Hf(SeO4)2 (space group Pnma), at 300 K by ML-r2SCAN → phonon thermal conductivity of the isotopically pure crystal 1.34 W/(m·K)
rhombohedral YLuP2Se6 (space group R32, no. 155) by ML-r2SCAN → average lattice thermal conductivity κ_L at room temperature without isotope scattering (Boltzmann transport equation, r2SCAN) 0.94 W/(m·K)
NbRuSb (space group F-43m) by ML-r²SCAN+rVV10 → average lattice thermal conductivity κ_L at room temperature without isotope scattering (Boltzmann transport equation, r2SCAN) 24.7 W/(m·K)
Tl4Hf5O12 (space group P-3), at 300 K by ML-r²SCAN+rVV10 → phonon thermal conductivity of the isotopically pure crystal 2.12 W/(m·K)
tetragonal ZrOS (space group P4/nmm, no. 129), at 300 kelvin by ML-r2SCAN → phonon thermal conductivity of the isotopically pure crystal 16.4 W/(m·K)
rhombohedral Sr3CaHfTi3O12 (space group R3m, no. 160), at 300 kelvin by ML-r²SCAN+rVV10 → phonon thermal conductivity of the isotopically pure crystal 2.66 W/(m·K)
triclinic Ni(PF6)2 (space group P-1, no. 2), at 300 kelvin by ML-r²SCAN+rVV10 → phonon thermal conductivity of the isotopically pure crystal 1.90 W/(m·K)
triclinic FeTe6O13 (space group P-1, no. 2), at 300 kelvin by ML-r²SCAN+U → phonon thermal conductivity of the isotopically pure crystal 1.57 W/(m·K)
C5H12ClN3O2 (space group P21), temperature: 300 by ML-r2SCAN → average lattice thermal conductivity κ_L at room temperature without isotope scattering (Boltzmann transport equation, r2SCAN) 1.33 W/(m·K)
tetragonal DyAgS2 (space group P-421m, no. 113), at 300 kelvin by ML-r²SCAN+rVV10 → phonon thermal conductivity of the isotopically pure crystal 1.67 W/(m·K)
monoclinic Ag2PdPt3S8 (space group P2/m, no. 10) by ML-r2SCAN → average lattice thermal conductivity κ_L at room temperature without isotope scattering (Boltzmann transport equation, r2SCAN) 6.2 W/(m·K)
tetragonal Ca2CuTeO6 (space group I4/m, no. 87), at 300 kelvin by ML-r2SCAN → phonon thermal conductivity of the isotopically pure crystal 3.9 W/(m·K)
triclinic CaBr2 (space group P1, no. 1) by ML-r²SCAN+rVV10 → average lattice thermal conductivity κ_L at room temperature without isotope scattering (Boltzmann transport equation, r2SCAN) 0.87 W/(m·K)
triclinic Nb2S9 (space group P-1, no. 2) by ML-r²SCAN+rVV10 → average lattice thermal conductivity κ_L at room temperature without isotope scattering (Boltzmann transport equation, r2SCAN) 2.61 W/(m·K)
orthorhombic MgHgZn2Se4 (space group Pmm2, no. 25) by ML-r²SCAN+rVV10 → average lattice thermal conductivity κ_L at room temperature without isotope scattering (Boltzmann transport equation, r2SCAN) 2.25 W/(m·K)
CsK4Ta3S14 (space group Cmc21), at 300 K by ML-r²SCAN+rVV10 → phonon thermal conductivity of the isotopically pure crystal 0.54 W/(m·K)